{"compound": "monoclinic Na2SbTe3", "space_group": "#14", "method": "ML-r2SCAN+rVV10", "net spin moment [μB/atom]": 0.000}
{"compound": "monoclinic Pd8ScTe2", "space_group": "#12", "method": "ML-DFT-r2SCAN", "CIELAB lightness L*": 77.7}
{"compound": "cubic ZnBi2Se4", "space_group": "#227", "system": "at 300 K", "method": "ML-DFT-r2SCAN", "phononic part of the thermal conductivity [W/(m K)]": 1.40}
{"compound": "orthorhombic Zr3Ni2Ge3", "space_group": "#31", "method": "ML-DFT-r2SCAN", "ε′(633 nm)": 4.8}
{"compound": "orthorhombic Y2Co3", "space_group": "#43", "method": "ML-DFT-r2SCAN", "interband part of Im ε(ω) at a photon energy of 0.75 eV": 44.2}
{"compound": "orthorhombic FrCs7K16Ba8Cl40", "space_group": "#71", "method": "ML-r2SCAN+rVV10 shifted to the HSE06 gap", "estimated absorption onset energy minus bandgap [eV]": 0.234}
{"compound": "trigonal Mg3Ag2Au", "space_group": "#164", "method": "ML-DFT-r2SCAN", "(ρλ)_max (worst transport axis) [×10⁻¹⁶ Ω m²]": 11.4}
{"compound": "Ca2IrAu3Ga4", "space_group": "P-4m2", "method": "ML-DFT-r2SCAN", "interband part of Im ε(ω) at a photon energy of 3 eV": 7.27}
{"compound": "Ti9Mo3Pd4", "space_group": "P-4", "method": "ML-DFT-r2SCAN", "crystallographic density Dx [g/cm^3]": 7.51}
{"compound": "tetragonal La2Al3ZnGa12Cu2", "space_group": "#115", "method": "ML-DFT-r2SCAN", "C33 [GPa]": 121}
{"compound": "CaNa2F8", "space_group": "I422", "method": "ML-DFT-r2SCAN", "(e31,f²/ε)_max [GPa]": 0.10}
{"compound": "MnFe2B", "space_group": "I-4", "method": "ML-DFT-r2SCAN", "ratio of absorption cross-section to particle volume for a small sphere suspended in water at wavelengths of 700 to 1350 nm [μm²/μm³]": 4.24}
{"compound": "tetragonal Mg6IrPd", "space_group": "#139", "method": "ML-DFT-r2SCAN", "(ρλ)_max (worst transport axis) [×10⁻¹⁶ Ω m²]": 16.9}
{"compound": "Sr3Pt8Pd", "space_group": "R3m", "method": "ML-DFT-r2SCAN", "650 nm reflectance [%]": 61.5}
{"compound": "monoclinic ZrTeS4", "space_group": "#10", "method": "ML-r2SCAN+rVV10 shifted to the HSE06 gap", "estimated absorption onset energy minus bandgap [eV]": 0.182}
{"compound": "MnCr2SeS3", "space_group": "Imm2", "method": "ML-DFT-r2SCAN", "K/μ": 2.24}
{"compound": "LiMgIrIn", "space_group": "F-43m", "method": "ML-DFT-r2SCAN", "vibrational free energy at 600 K [meV per atom]": -140}
{"compound": "monoclinic Pd17AgAl11", "space_group": "#8", "method": "ML-DFT-r2SCAN", "maximum Drude plasma frequency [eV]": 4.83}
{"compound": "Y2PdPtZn4", "space_group": "Amm2", "method": "ML-DFT-r2SCAN", "interband part of Im ε(ω) at a photon energy of 1 eV": 32.6}
{"compound": "KV2SbO8", "space_group": "Pnma", "system": "at 300 K", "method": "ML-DFT-r2SCAN", "median vg of heat-carrying phonons [km/s]": 1.90}
{"compound": "trigonal Sc6CuSn6Ru4Rh", "space_group": "#156", "method": "ML-DFT-r2SCAN", "ratio of absorption cross-section to particle volume for a small sphere suspended in water at wavelengths of 400 to 700 nm [μm²/μm³]": 12.3}
{"compound": "monoclinic Al2VSe4", "space_group": "#12", "system": "at 300 K", "method": "ML-DFT-r2SCAN", "phononic part of the thermal conductivity [W/(m K)]": 6.7}
{"compound": "orthorhombic NiZn2Hg4", "space_group": "#63", "method": "ML-DFT-r2SCAN", "interband part of Im ε(ω) at a photon energy of 2 eV": 26.4}
{"compound": "monoclinic Na2Ni2PtO6", "space_group": "#12", "method": "ML-r2SCAN+U shifted to the HSE06 gap", "estimated absorption onset energy minus bandgap [eV]": 0.173}